* Pt$_2$CuGa$_3$ (R$\bar{3}$c): ML-r2SCAN plasma frequency 6.10 eV